compound; space group; system; functional; result
orthorhombic Au2VSe3; Immm; -; ML-r2SCAN+rVV10; theoretical density 8.98 g/cm³
tetragonal HfCoRu2; P4/mmm; -; ML-DFT (r2SCAN); transport spin polarization Pt -3 %
orthorhombic ordered Mg0.25Zn0.75S; Cmmm; at T = 300 K; ML-DFT (r2SCAN); percent of lattice heat conduction due to interband phonon tunneling 11.4
rhombohedral Sc4Ti3ZrN8; R-3m; -; ML-DFT (r2SCAN); reflectance at 450 nm 17.5 %
monoclinic Pd5Y2Se2; C2/m; -; ML-DFT (r2SCAN); luminous transmittance of a 10 nm thick film 30.7 %
monoclinic Si3CrSe6; P21/m; -; ML-r2SCAN+rVV10; maximum Drude plasma frequency 1.58 eV
rhombohedral K4Rb2Pu3Pb3Se12; R-3; -; ML-r2SCAN+rVV10 shifted to the HSE06 gap; birefringence at 589 nm 0.47
Sc2La3Si2; Pbam; -; ML-DFT (r2SCAN); reflectance at 550 nm 52.1 %